rhombohedral Tl4La3YS8(10-14) (R-3m, rhombohedral) by ML-r2SCAN → E_vac − E_VBM 4.7 eV
a-Ta0.54Hf0.24Al0.22O2.16 by ML-r2SCAN+rVV10 (remark: a learned potential made the glass) → modulus of elasticity in tension 110 GPa
Pnma Bi2S3(100) on P4/nmm LiOH(001) by ML-r2SCAN+rVV10 with HSE06 band edges → hole barrier from Bi2S3 into LiOH 0.6 eV
R-3c Al2O3(0001) on I41/a BaMoO4(001) by ML-r2SCAN+rVV10 (remark: this method failed a lab check) → interfacial work of separation 1.4 J/m^2
tetragonal Rh3Ir2Cu(100) (P4/mmm, tetragonal) by ML-RPBE → CH3 adsorption energy (RPBE) 0.6 eV
Ti3Mo/a-Al2O3 by ML-r2SCAN (remark: a learned potential made the glass) → rigid work of separation 3.7 J/m^2
scandium/germanium (111) contact by ML-r2SCAN with HSE06 band edges (remark: this method failed a lab check) → n-type Schottky barrier height 0.3 eV
GaAs/In0.25Ga0.75P on GaP(001) by ML-HSE06 + spin-orbit coupling (remark: this method failed a lab check) → electron barrier from GaAs into In0.25Ga0.75P 0.0 eV
triclinic Mg4In3BiS2O15 (P1, triclinic) by ML-HSE06 → predicted Eg 3.6 eV
Mg3InCu5Sn (Cmcm), neutral Mg vacancy, Mg-rich by ML-r2SCAN → ΔEf 1.0 eV
tetragonal Sn2Fe2In (P4/mbm, tetragonal), Fe and In on each other's sites, charge: 0 by ML-r2SCAN → defect formation energy E_form of a closely spaced antisite pair 1.5 eV
Zr3Al/a-HfO2 by ML-r2SCAN (remark: a learned potential made the glass) → rigid work of separation 3.3 J/m^2
Pnma TcP3 (100) deposited on F-43m beryllium telluride (110) by ML-r2SCAN+rVV10 (remark: this method failed a lab check) → interfacial work of separation 0.8 J/m^2
crystalline Ta3MoN4 on amorphous Al2O3 by ML-r2SCAN (remark: a learned potential made the glass) → rigid work of separation 1.1 J/m^2
Zr(0001) on LaScO3(001) (orthorhombic perovskite structure) by ML-r2SCAN+rVV10 with HSE06 band edges → n-type Schottky barrier height 1.3 eV
Y4Ga2O9 (P21/c), Br on O's site by ML-HSE06 (remark: further charges may be stable) → (+/0) defect level above the top of the valence band 4.7 eV
lanthanum tristannide/gallium nitride (000-1) contact by ML-r2SCAN with HSE06 band edges (remark: this method failed a lab check) → n-type Schottky barrier height 1.2 eV
tetragonal Sc2P2Sn(210) (P4/mbm, tetragonal) by ML-r2SCAN → work function 4.2 eV
AcH2At (Fmmm) by ML-r2SCAN+rVV10 → conduction-band effective mass 0.6 m₀
Pb2ScO4 (P21/c) by ML-r2SCAN+U and HSE06 → electronic contribution to the dielectric constant 5.3
monoclinic CuYAg2 (P2/m, monoclinic) by ML-r2SCAN → plasma frequency 4.7 eV
rhombohedral bismuth (R-3m, rhombohedral), dilute Si solute by ML-r2SCAN+rVV10 → ΔH_sol (elemental solute reference) 1.2 eV
monoclinic GeTeS (P21/c, monoclinic) by ML-r2SCAN → high-frequency dielectric constant ε∞ (r2SCAN) 7.5
Nb3Pt/a-Al2O3, with 4.5 interfacial O atoms per nm² by ML-r2SCAN (remark: a learned potential made the glass) → rigid work of separation 2.6 J/m^2